Output of a DFT surrogate.

Calculations on InP0.875As0.125/ZnS0.625Se0.125Te0.25, coherently strained to (001)-oriented GaAs with ML-HSE06 with spin–orbit coupling (remark: this method failed a lab check) yield a valence band offset E_v(InAs0.125P0.875) − E_v(ZnS0.625Se0.125Te0.25) of 0.4 eV.

Calculations on In0.625Ga0.375As0.9375Sb0.0625/Cd0.375Hg0.625S, coherently strained to (001)-oriented In0.25Al0.75As with ML-HSE06 with spin–orbit coupling (remark: this method failed a lab check) yield a valence band offset E_v(In0.625Ga0.375As0.9375Sb0.0625) − E_v(Hg0.625Cd0.375S) of 0.9 eV.

Calculations on CdS0.5Se0.5/MgSe on MgS0.75Te0.25(001) with ML-HSE06 with spin–orbit coupling (remark: this method failed a lab check) yield a valence band offset E_v(CdS0.5Se0.5) − E_v(MgSe) of 0.6 eV.

With ML-HSE06 with spin–orbit coupling, we obtain for Ga0.875Al0.125Sb/Al0.5In0.5P, coherently strained to (110)-oriented GaAs (remark: this method failed a lab check) a valence band offset E_v(Al0.125Ga0.875Sb) − E_v(In0.5Al0.5P) of 1.8 eV.

With ML-HSE06 with spin–orbit coupling, we obtain for Zn0.875Mg0.125S0.0625Te0.9375/In0.3125Al0.6875As0.25Sb0.75 on Hg0.625Mg0.375Se(110) (remark: this method failed a lab check) a valence band offset E_v(Zn0.875Mg0.125S0.0625Te0.9375) − E_v(In0.3125Al0.6875As0.25Sb0.75) of -0.6 eV.

Calculations on Ga0.75In0.25P/Mg0.125Zn0.875Se, coherently strained to (001)-oriented AlAs with ML-HSE06 with spin–orbit coupling (remark: this method failed a lab check) yield a valence band offset E_v(In0.25Ga0.75P) − E_v(Zn0.875Mg0.125Se) of 0.6 eV.

With ML-HSE06 with spin–orbit coupling, we obtain for Ga0.625Al0.375As/aluminum antimonide, coherently strained to (001)-oriented GaSb (remark: this method failed a lab check) a valence band offset E_v(Al0.375Ga0.625As) − E_v(AlSb) of -0.1 eV.

With ML-HSE06 with spin–orbit coupling, we obtain for Ge0.6875Si0.3125/Si0.75Ge0.125Sn0.125, coherently strained to (001)-oriented Si0.6875Ge0.3125 (remark: this method failed a lab check) a valence band offset E_v(Si0.3125Ge0.6875) − E_v(Si0.75Ge0.125Sn0.125) of 0.1 eV.

With ML-HSE06 with spin–orbit coupling, we obtain for Al0.0625Ga0.9375N/In0.25Al0.75N on AlN(10−10) (remark: this method failed a lab check) a valence band offset E_v(Al0.0625Ga0.9375N) − E_v(In0.25Al0.75N) of 0.1 eV.

Calculations on In0.1875Al0.75Ga0.0625N/Al0.9375In0.0625N, coherently strained to (0001)-oriented GaN with ML-HSE06 with spin–orbit coupling (remark: this method failed a lab check) yield a valence band offset E_v(In0.1875Al0.75Ga0.0625N) − E_v(In0.0625Al0.9375N) of 0.2 eV.

Calculations on Hg0.125Zn0.875S0.1875Se0.8125/In0.3125Ga0.6875As0.3125P0.6875, coherently strained to (110)-oriented CdS with ML-HSE06 with spin–orbit coupling (remark: this method failed a lab check) yield a valence band offset E_v(Hg0.125Zn0.875S0.1875Se0.8125) − E_v(In0.3125Ga0.6875As0.3125P0.6875) of -0.6 eV.

Calculations on aluminum antimonide/In0.375Al0.625As0.5Sb0.5, coherently strained to (001)-oriented In0.125Al0.875Sb with ML-HSE06 with spin–orbit coupling (remark: this method failed a lab check) yield a valence band offset E_v(AlSb) − E_v(In0.375Al0.625As0.5Sb0.5) of 0.0 eV.

Calculations on Al0.5625In0.4375As/Hg0.1875Zn0.8125S0.6875Se0.125Te0.1875, coherently strained to (001)-oriented Al0.75Ga0.25As with ML-HSE06 with spin–orbit coupling (remark: this method failed a lab check) yield a valence band offset E_v(In0.4375Al0.5625As) − E_v(Hg0.1875Zn0.8125S0.6875Se0.125Te0.1875) of 0.6 eV.

Calculations on indium arsenide/In0.1875Al0.8125P0.0625Sb0.9375, coherently strained to (110)-oriented GaSb with ML-HSE06 with spin–orbit coupling (remark: this method failed a lab check) yield a valence band offset E_v(InAs) − E_v(In0.1875Al0.8125P0.0625Sb0.9375) of -0.3 eV.

Calculations on indium antimonide/Ga0.4375Al0.5625Sb, coherently strained to (001)-oriented InP0.75Sb0.25 with ML-HSE06 with spin–orbit coupling (remark: this method failed a lab check) yield a valence band offset E_v(InSb) − E_v(Al0.5625Ga0.4375Sb) of 0.5 eV.

Calculations on Cd0.6875Zn0.3125Se/In0.0625Al0.9375As0.25Sb0.75, coherently strained to (001)-oriented In0.125Al0.875Sb with ML-HSE06 with spin–orbit coupling (remark: this method failed a lab check) yield a valence band offset E_v(Zn0.3125Cd0.6875Se) − E_v(In0.0625Al0.9375As0.25Sb0.75) of -0.9 eV.

Calculations on Al0.875Ga0.125As0.8125P0.1875/Ga0.75In0.25As, coherently strained to (001)-oriented Al0.75Ga0.25P with ML-HSE06 with spin–orbit coupling (remark: this method failed a lab check) yield a valence band offset E_v(Al0.875Ga0.125As0.8125P0.1875) − E_v(In0.25Ga0.75As) of -0.7 eV.

Calculations on In0.3125Al0.6875As0.3125P0.6875/Al0.375In0.625P, coherently strained to (001)-oriented InP with ML-HSE06 with spin–orbit coupling (remark: this method failed a lab check) yield a valence band offset E_v(In0.3125Al0.6875As0.3125P0.6875) − E_v(In0.625Al0.375P) of 0.1 eV.

Calculations on In0.1875Al0.75Ga0.0625As0.1875P0.8125/Zn0.9375Mg0.0625S0.3125Se0.6875, coherently strained to (001)-oriented GaAs with ML-HSE06 with spin–orbit coupling (remark: this method failed a lab check) yield a valence band offset E_v(In0.1875Al0.75Ga0.0625As0.1875P0.8125) − E_v(Zn0.9375Mg0.0625S0.3125Se0.6875) of 0.4 eV.

With ML-HSE06 with spin–orbit coupling, we obtain for Ga0.3125In0.6875P/In0.125Al0.625Ga0.25As, coherently strained to (001)-oriented InP (remark: this method failed a lab check) a valence band offset E_v(In0.6875Ga0.3125P) − E_v(In0.125Al0.625Ga0.25As) of -0.1 eV.

With ML-HSE06 with spin–orbit coupling, we obtain for In0.25Al0.4375Ga0.3125N/In0.125Al0.625Ga0.25N, coherently strained to (10−10)-oriented Al0.1875Ga0.8125N (remark: this method failed a lab check) a valence band offset E_v(In0.25Al0.4375Ga0.3125N) − E_v(In0.125Al0.625Ga0.25N) of 0.2 eV.

With ML-HSE06 with spin–orbit coupling, we obtain for In0.1875Al0.3125Ga0.5Sb/Zn0.3125Mg0.6875Te on CdTe(110) (remark: this method failed a lab check) a valence band offset E_v(In0.1875Al0.3125Ga0.5Sb) − E_v(Zn0.3125Mg0.6875Te) of 1.2 eV.

Calculations on Al0.5In0.5As/gallium arsenide, coherently strained to (001)-oriented ZnTe with ML-HSE06 with spin–orbit coupling (remark: this method failed a lab check) yield a valence band offset E_v(In0.5Al0.5As) − E_v(GaAs) of -0.4 eV.

Calculations on AlSb/In0.125Al0.875As0.5625Sb0.4375 on Ge(110) with ML-HSE06 with spin–orbit coupling (remark: this method failed a lab check) yield a valence band offset E_v(AlSb) − E_v(In0.125Al0.875As0.5625Sb0.4375) of 0.5 eV.

With ML-HSE06 with spin–orbit coupling, we obtain for Ga0.6875In0.3125As/silicon, coherently strained to (001)-oriented GaAs (remark: this method failed a lab check) a valence band offset E_v(In0.3125Ga0.6875As) − E_v(Si) of 0.2 eV.

With ML-HSE06 with spin–orbit coupling, we obtain for Ga0.5In0.5Sb/In0.875Al0.125As0.9375Sb0.0625, coherently strained to (001)-oriented GaSb (remark: this method failed a lab check) a valence band offset E_v(In0.5Ga0.5Sb) − E_v(In0.875Al0.125As0.9375Sb0.0625) of 0.7 eV.

With ML-HSE06 with spin–orbit coupling, we obtain for In0.6875Al0.3125As0.5P0.5/In0.25Al0.75As on InP(001) (remark: this method failed a lab check) a valence band offset E_v(In0.6875Al0.3125As0.5P0.5) − E_v(In0.25Al0.75As) of 0.0 eV.

Calculations on Ga0.4375Al0.5625As/silicon, coherently strained to (110)-oriented AlAs0.5P0.5 with ML-HSE06 with spin–orbit coupling (remark: this method failed a lab check) yield a valence band offset E_v(Al0.5625Ga0.4375As) − E_v(Si) of 0.0 eV.

With ML-HSE06 with spin–orbit coupling, we obtain for In0.1875Al0.625Ga0.1875P/Al0.5625Ga0.4375As0.0625P0.9375, coherently strained to (001)-oriented Al0.75Ga0.25P (remark: this method failed a lab check) a valence band offset E_v(In0.1875Al0.625Ga0.1875P) − E_v(Al0.5625Ga0.4375As0.0625P0.9375) of 0.0 eV.

Calculations on In0.1875Al0.375Ga0.4375P/In0.875Ga0.125As0.6875P0.3125 on Al0.6875Ga0.3125As(001) with ML-HSE06 with spin–orbit coupling (remark: this method failed a lab check) yield a valence band offset E_v(In0.1875Al0.375Ga0.4375P) − E_v(In0.875Ga0.125As0.6875P0.3125) of -0.7 eV.

With ML-HSE06 with spin–orbit coupling, we obtain for Al0.3125Ga0.6875As0.6875P0.3125/In0.625Ga0.375P on GaAs(001) (remark: this method failed a lab check) a valence band offset E_v(Al0.3125Ga0.6875As0.6875P0.3125) − E_v(In0.625Ga0.375P) of 0.2 eV.

With ML-HSE06 with spin–orbit coupling, we obtain for In0.875Al0.125P/CdS0.4375Se0.5625 on InP(001) (remark: this method failed a lab check) a valence band offset E_v(In0.875Al0.125P) − E_v(CdS0.4375Se0.5625) of 0.5 eV.